# Learned estimates of DFT results for possibly hypothetical materials (not simulated directly)

Calculations on Ca2Nb2O7 in C2/m with ML-r²SCAN yield a density-of-states mass of conduction electrons of 6 mₑ.
With ML-r²SCAN, we obtain for MoLaN₃ in R3c a vibrational contribution to the free energy at 50 K of 65 meV atom⁻¹.
Calculations on amorphous C78W22 at 2.815 g/cm³ with ML-r2SCAN+rVV10 (remark: a learned potential made the glass; the potential biases the coordination) yield an average coordination number Z of 4.
Calculations on ordered HfTiGe₀.₅Si₀.₅ in P4mm with ML-r²SCAN yield a predicted E_g^SOC of 0.0 eV.
Calculations on Hf₂PbO₆ in Pbcn with ML-r2SCAN with spin–orbit coupling yield a conduction band spin splitting parameter α_c of 0.000 eV Å.
With ML-r2SCAN+rVV10, we obtain for ordered Cs₁.₇₅K₀.₂₅AgAs₀.₁₂₅P₀.₈₇₅ in Cmcm an energy separation ΔE to the next valence band of 0.00 eV.
Calculations on Al3V2Ga5 in I4132 with ML-r²SCAN yield an ε_2 at 1.5 eV excluding the intraband (Drude) term of 28.
Calculations on TaRuAlO₆ in P4₂nm with ML-r2SCAN and HSE06 yield a hydrostatic charge coefficient d_h (absolute value) of 1.0 pC/N.
Calculations on a Cu antisite on the Zn site (CuZn) in Cu₂ZnSiS₄ (CZSiS) in I4̄2m (under the most favorable growth conditions for the defect) with ML-r2SCAN with HSE06 band edges (remark: further charges may be stable) yield an E_form at the VBM (q = -1) of 0.8 eV.
With ML-r2SCAN+rVV10, we obtain for CoSb₂ (cobalt diantimonide) in Fdd2 a Debye temperature of 337 K.
Calculations on Sr on K's site in KDyS2 in R-3m with ML-r2SCAN+rVV10 with HSE06 band edges (remark: further charges may be stable; 4f levels left out) yield a (+1/0) charge transition level below the CBM of 0.1 eV.
Calculations on a N dopant on an O site (NO) in ordered Mg₀.₅Zn₀.₅O in Pmc2₁ with ML-HSE06 (remark: further charges may be stable) yield a (0/-1) charge transition level below the CBM of 1.5 eV.